These calculated values have been blurred a little, so none is exact

- monoclinic HfO2 (P21/c), Ba on Hf's site next to W on Hf's site: approximate HSE06 pair binding energy (isolated defects minus complex) for (Ba_Hf–W_Hf)^-1 from Ba_Hf^-2 + W_Hf^+1 0.62 eV
- alpha-Al2O3 (R-3c), (V_O + Si_Al) complex: approximate HSE06 (remark: Si_Al–v_O(-3) can rearrange into a lower defect; Si_Al–v_O can rearrange into a lower defect; some electrons of Si_Al(-3) may be the host's own) pair binding energy (isolated defects minus complex) for Fermi energy at the conduction band edge 2.83 eV
- rhombohedral perovskite LaAlO3, (V_La + Si_Al) complex: approximate HSE06 pair binding energy (isolated defects minus complex) for (Si_Al–V_La)^-2 from Si_Al^+1 + V_La^-3 0.61 eV
- 4H-SiC (P63mc), (C_i + Cl_C) complex: approximate HSE06 (remark: Cl_C–C_i(+1) has rearranged away from the named sites) pair binding energy (isolated defects minus complex) for Fermi energy at the valence band edge -2.17 eV
- Si-I, (Si_i + As_Si) complex: approximate HSE06 (remark: As_Si–Si_i(-1) has rearranged away from the named sites) pair binding energy (isolated defects minus complex) for (As_Si–Si_i)^-1 from As_Si^+1 + Si_i^-1 + e⁻ 1.05 eV
- beta-Ga2O3, (In_Ga + C_O) complex: approximate HSE06 pair binding energy (isolated defects minus complex) for Fermi energy at the conduction band edge 0.08 eV
- ordered Hf0.5Zr0.5O2 (Pc), (H_i + C_O) complex, alloy with ordered site occupancy: approximate HSE06 pair binding energy (isolated defects minus complex) for (C_O–H_i)^+3 from C_O^+2 + H_i^+1 1.08 eV
- zincblende Si0.5Ge0.5 (F-43m), (V_Si + V_Si) complex, alloy with ordered site occupancy: approximate HSE06 (remark: v_Si–v_Si(-2) can rearrange into a lower defect; v_Si–v_Si can rearrange into a lower defect) pair binding energy (isolated defects minus complex) for Fermi energy at the conduction band edge -0.25 eV
- w-AlN, (Y_Al + Ge_Al) complex: approximate HSE06 pair binding energy (isolated defects minus complex) for neutral pair from neutral constituents 0.45 eV
- CuAu-I ordered InGaAs2 (P-4m2), Be on Ga's site next to Si on Ga's site, an ordered alloy: approximate HSE06 (remark: Be_Ga–Si_Ga(0) can rearrange into a lower defect) pair binding energy (isolated defects minus complex) for neutral pair from neutral constituents 1.06 eV
- 2H-MoS2 (P63/mmc), (V_S + Ti_Mo) complex: approximate HSE06 pair binding energy (isolated defects minus complex) for Fermi energy at mid-gap -0.12 eV
- α-quartz SiO2 (P3221), F on O's site next to Hf on Si's site: approximate HSE06 pair binding energy (isolated defects minus complex) for (F_O–Hf_Si)^-1 from F_O^-1 + Hf_Si^0 1.17 eV
- diamond (C), (S_C + N_C) complex: approximate HSE06 pair binding energy (isolated defects minus complex) for Fermi energy at the valence band edge -2.17 eV
- hexagonal GaN, (Sn_Ga + F_N) complex: approximate HSE06 pair binding energy (isolated defects minus complex) for neutral pair from neutral constituents 1.52 eV
- bixbyite In2O3 (Ia-3), Al on In's site next to C on O's site: approximate HSE06 (remark: the host may rearrange around C_O(+4)) pair binding energy (isolated defects minus complex) for (Al_In–C_O)^+4 from Al_In^0 + C_O^+4 0.78 eV
- cubic GaAs, (Zn_Ga + Zn_Ga) complex: approximate HSE06 pair binding energy (isolated defects minus complex) for Fermi energy at mid-gap -0.48 eV